ML estimates for materials that may not exist:

Q: What does ML-r²SCAN with HSE06 band edges give for antisite sodium on the indium sublattice in Na2InGa3P2Se4 in P21/m, #11 (in the growth that favours it most) (remark: further charges may be stable)?
A: The formation energy with Fermi level in mid gap is 1.4 eV.

Q: What does ML-DFT-r2SCAN give for crystalline TiC on top of a-HfSiO4, interfacial oxygen 4.5 nm⁻² (remark: a learned potential made the glass; this method failed a lab check)?
A: The effective work function is 3.9 eV.

Q: What does ML-r²SCAN+rVV10 with HSE06 band edges give for I41/amd TbVO4(110) on P42/mmc PtS(112) (remark: 4f levels left out)?
A: The valence offset (film less substrate) is -3.3 eV.

Task: estimate the ML-DFT-r2SCAN result for B and Cd on each other's sites in RbCd4(BO3)3 in P2/c (charge: 0).
Answer: energy to exchange two nearby atoms 2.8 eV

Task: estimate the ML-r²SCAN+rVV10 result for the As–Bi antisite pair in Bi2AsTe2 in C2/m, #12 (charge: 0).
Answer: energy to exchange two nearby atoms 0.2 eV

Q: What does ML-r²SCAN+D3 give for amorphous Si–As–Te (15 at.% Si, 33 at.% As and 52 at.% Te) (remark: a learned potential made the glass)?
A: The formation energy is 0.1 eV/atom.

Q: What does an ML model of a learned potential give for amorphous SiScOx (Si:Sc = 85:15)?
A: The density is 2.3 g/cm³.

Task: estimate the ML-DFT-HSE06 result for W5InB18 in P3m1, #156.
Answer: estimated band gap 0.0 eV

Task: estimate the ML-DFT-r2SCAN result for amorphous Si0.39Sr0.32Al0.29Ox (remark: a learned potential made the glass).
Answer: static dielectric constant 8

Task: estimate the ML-DFT-r2SCAN result for a (110)-oriented FeCe3N2 surface in P4/nmm, #129.
Answer: work function 2.4 eV

Task: estimate the ML model of the study of a defect (r²SCAN+rVV10, against HSE06's band edges) result for nitrogen replacing tellurium in ordered Hg0.25Zn0.75Te in Pmn21, #31 (remark: further charges may be stable).
Answer: defect's formation energy in mid-gap, under the growth that favours it 2.7 eV

Q: What does ML-r²SCAN+rVV10 with HSE06 band edges give for I4/mmm Ba2ZrO4(001) on top of P-4m2 AlGaAs2(100) [zincblende (110)]?
A: The valence offset (film less substrate) is -2.2 eV.